Machine-learning estimates, not calculations

{"compound": "I-42d CuPN2(101) on I-42m Cu2CdGeTe4(001)", "method": "ML-r2SCAN+rVV10", "work of separation W_sep [J m⁻²]": 1.55}
{"compound": "R-3m B13C2(01-12) on P6/mmm HfB2(11-20)", "method": "ML-r2SCAN+rVV10", "work of separation W_sep [J m⁻²]": 4.74}
{"compound": "Cmcm HfGe2(021) on Fm-3m Ag(111)", "method": "ML-r2SCAN+rVV10", "work of separation W_sep [J m⁻²]": 1.8}
{"compound": "TiSi₂ (010) (Cmcm)/LaSn₃ (100) (Pm3̄m) interface", "method": "ML-r2SCAN+rVV10", "work of separation W_sep [J m⁻²]": 2.15}
{"compound": "Al₃Sc (111)–orthorhombic perovskite-type YAlO₃ (100) interface", "method": "ML-r2SCAN+rVV10", "remark": "this method failed a lab check: a work of adhesion's change between two substrates", "work of separation W_sep [J m⁻²]": 1.47}
{"compound": "TaSi₂ (101̄0) (P6₄22)/In (001) (I4/mmm) interface", "method": "ML-r2SCAN+rVV10", "work of separation W_sep [J m⁻²]": 2.03}
{"compound": "Pb₂ZrTiO₆ (110) (I4mm) [perovskite (100)]/InP (100) (F4̄3m) interface", "method": "ML-r2SCAN+rVV10", "work of separation W_sep [J m⁻²]": 1.27}
{"compound": "Pm-3m BaMoO3(100) on Pnma SrHfO3(001)", "method": "ML-r2SCAN+rVV10", "remark": "this method failed a lab check: work of separation", "work of separation W_sep [J m⁻²]": 1.57}
{"compound": "DyH₂ (111) (Fm3̄m)/MoS₂ (0001) (P6₃/mmc) interface", "method": "ML-r2SCAN+rVV10", "remark": "this method failed a lab check: work of separation", "work of separation W_sep [J m⁻²]": 1.07}
{"compound": "Rh₂P (111) (Fm3̄m)/LuRh₂ (111) (Fd3̄m) interface", "method": "ML-r2SCAN+rVV10", "work of separation W_sep [J m⁻²]": 3.45}
{"compound": "Pd₄S (001) (P4̄2₁c)/KBr (100) (Fm3̄m) interface", "method": "ML-r2SCAN+rVV10", "remark": "this method failed a lab check: work of separation", "work of separation W_sep [J m⁻²]": 0.64}
{"compound": "Ti₃SiC₂ (0001) (P6₃/mmc)/Ba₃Nb₂O₈ (0001) (R3̄m) interface", "method": "ML-r2SCAN+rVV10", "remark": "this method failed a lab check: work of separation", "work of separation W_sep [J m⁻²]": 0.42}